Estimated by a model fitted to DFT

Im-3m Mo(110) on Pm-3m ThRh3(110) | ML-predicted r²SCAN+rVV10 | work of separation 4.8 J m-2
Fd-3m Si(111) on P-3m1 SnSe2(0001) | ML-predicted r²SCAN+rVV10 | work of separation 1.5 J m-2
P6/mmm SrAg5(11-21) on P-3m1 Cs2PtC2(11-20) | ML-predicted r²SCAN+rVV10 (remark: this method failed a lab check: work of separation) | work of separation 0.8 J m-2
TiGa3(101) on top of hexagonal La(0001) | ML-predicted r²SCAN+rVV10 | work of separation 2.7 J m-2
I-42d ZnGeAs2(110) on P42/mnm MgSb2O6(001) | ML-predicted r²SCAN+rVV10 | work of separation 1.3 J m-2
LaSF(001) on top of rhombohedral InSe(0001) | ML-predicted r²SCAN+rVV10 | work of separation 0.2 J m-2
cubic C(111) on top of Si2N2O(010) | ML-predicted r²SCAN+rVV10 | work of separation 3.5 J m-2
CoAl(110) on top of CuScO2(10-10) | ML-predicted r²SCAN+rVV10 (remark: this method failed a lab check: work of separation) | work of separation 1.2 J m-2
Fe3O4(111) on top of cubic La(111) | ML-predicted r²SCAN+rVV10 | work of separation 2.7 J m-2
CoSi2(110) on top of HgF2(100) | ML-predicted r²SCAN+rVV10 (remark: this method failed a lab check: work of separation) | work of separation 3 J m-2
La(001)/Si3N4(10−10) (β-silicon nitride structure) | ML-predicted r²SCAN+rVV10 (remark: this method failed its lab check) | work of separation 2.2 J m-2
TaSi2(0001) on top of YPd3(100) | ML-predicted r²SCAN+rVV10 | work of separation 4.1 J m-2